Q: What does ML-r2SCAN give for HfV6P4 [P-6m2]?
A: The predicted E_gap is 0.00 eV.

Q: What does ML-r2SCAN+rVV10 give for Al(111) on Pd2Si(10−11) (Fe2P structure) (remark: this method failed a lab check)?
A: The ideal work of separation (W_sep) is 2.45 J/m2.

Task: estimate the ML-r2SCAN result for K2Bi(IO3)5 [Aem2] (remark: without LO-TO splitting).
Answer: ω_max(Γ) 831 cm⁻¹

Q: What does ML-HSE06 + SOC give for the interface of Ga0.75In0.25N with Zn0.875Mg0.125O on GaN(0001) (remark: this method failed a lab check)?
A: The conduction band offset E_c(Mg0.125Zn0.875O) − E_c(In0.25Ga0.75N) is 0.48 eV.

Task: estimate the ML-r2SCAN result for Ca2Dy2AgTeC2 [Cmcm].
Answer: shear modulus 39.9 GPa

Q: What does ML-r2SCAN with HSE06 band edges give for a nitrogen substitutional on oxygen in dilithium peroxide [P6_3/mmc] (remark: further charges may be stable)?
A: The (0/-1) level relative to the valence band maximum is 3.20 eV.

Task: estimate the ML-r2SCAN, from the Fermi surface result for ZrHf2 [P6/mmm].
Answer: mean plasma energy ħω_p 3.60 eV

Q: What does ML-r2SCAN+rVV10 give for Ag2MgSiSe4 [Pmn2_1] (remark: without LO-TO splitting)?
A: The ω_max(Γ) is 422 cm⁻¹.

Q: What does ML-r2SCAN give for CsNaPbS2 [C2/m]?
A: The incompressibility is 17.7 GPa.

Task: estimate the ML-HSE06 result for Tl2Sn2O7 [P-1].
Answer: ε_∞ 4.75

Q: What does ML-PBEsol give for Rb4ScHf2SnSbO12 [P3m1]?
A: The incompressibility is 131 GPa.

Task: estimate the ML-r2SCAN result for ScRhInAu [Pm].
Answer: intraband plasma frequency 4.56 eV

Q: What does ML-HSE06 give for Rb2LiP2IrS5 [P-1]?
A: The ε_∞ is 4.41.

Q: What does ML-r2SCAN with hybrid band edges give for amorphous Al0.8Si0.2O1.37N0.15 on InGaAs2 (remark: a learned potential made the glass; this method failed a lab check)?
A: The CBO (Al0.8Si0.2O1.37N0.15 relative to InGaAs2) is 3.26 eV.

Task: estimate the ML-r2SCAN+rVV10 result for PdZrO4 [P2_1/c].
Answer: effective mass of electrons 0.90 mₑ

Q: What does ML-r2SCAN give for Ba4AcIr [I4/m]?
A: The incompressibility is 11.9 GPa.